Predictions of a model fitted to DFT for materials that may not exist

crystal & symmetry & system & functional & remark & result \\
\hline
PbTiO$_{3}$ & #221 & - & ML-HSE06 & - & optical dielectric constant 6.98 \\
Ba$_{3}$Sn$_{2}$ & #96 & - & ML-GW (G0W0@r2SCAN) & - & estimated band gap 0.83 eV \\
amorphous S-Ga-Ge (30 at.% Ga and 23 at.% Ge, balance S) & - & - & ML-r2SCAN+rVV10 & a learned potential made the glass & density 3.84 g cm⁻³ \\
Zr2S & P63/mmc & S migration by the vacancy mechanism, path: the easiest & ML-r2SCAN on a learned potential's paths & - & E$_{m}$ 2.78 eV \\
Ba$_{5}$V$_{3}$O$_{12}$F & #2 & - & ML-r2SCAN & without LO-TO splitting & highest-frequency Γ mode without LO–TO splitting 892 cm^-1 \\
CrFe$_{2}$Ir$_{3}$(010) surface & #65 & - & an ML model of the study of adsorption in HSE06+D4 (starting from r2SCAN's structures) & - & HSE06+D4 adsorption energy of hydrogen -0.89 eV \\
LaTa$_{3}$O$_{9}$ & #12 & point defect H$_{\mathrm{i}}$ & ML-r2SCAN with HSE06 band edges & further charges may be stable & donor level (0/+) above E$_{v}$ 3.74 eV \\
TlHg$_{3}$Mg$_{3}$SnAs$_{3}$Se$_{12}$ & #146 & - & ML-HSE06 & - & estimated band gap 1.95 eV \\
β-Ga$_{1.5}$Al$_{0.5}$O$_{3}$/β-Ga$_{0.75}$Al$_{1.25}$O$_{3}$ heterojunction on a (001) β-Ga$_{2}$O$_{3}$ substrate & - & - & an ML model of a dielectric-dependent hybrid + spin-orbit coupling & this method failed a lab check & ΔE$_{c}$ (β-Al$_{1.25}$Ga$_{0.75}$O$_{3}$ relative to β-Al$_{0.5}$Ga$_{1.5}$O$_{3}$) 0.72 eV \\
Ni$_{2}$Mg$_{5}$Si$_{8}$O$_{22}$F$_{2}$ & #12 & - & ML-HSE06 & - & estimated band gap 5.44 eV \\
Ni$_{2}$Si(001) [Pnma]/SiO$_{2}$(101) [P4$_{1}$2$_{1}$2] interface & - & - & ML-r2SCAN+rVV10 with HSE06 band edges & this method failed a lab check & n-type Schottky barrier height 3.32 eV \\
In2GaBi6 & I4/mmm & - & ML-r2SCAN & - & ΔH$_{f}$ 0.11 eV/atom \\
ScMn$_{5}$InCo$_{4}$Pd & #139 & - & ML-r2SCAN & - & estimated band gap 0.00 eV \\
amorphous Hf-Y-Ta-O (cation ratio Hf:Y:Ta = 78:13:9) & - & - & ML-r2SCAN+rVV10 & a learned potential made the glass & formation energy -3.70 eV/atom \\
amorphous Se-Ge-Si (28 at.% Ge and 10 at.% Si, balance Se) & - & - & ML-r2SCAN+D3 & a learned potential made the glass & estimated bandgap energy with band tails omitted 1.77 eV \\
Ba(110) on top of fluorite-type CdF$_{2}$(111) & - & - & ML-r2SCAN+rVV10 & this method failed a lab check & work of separation (WoS) 1.79 J m-2 \\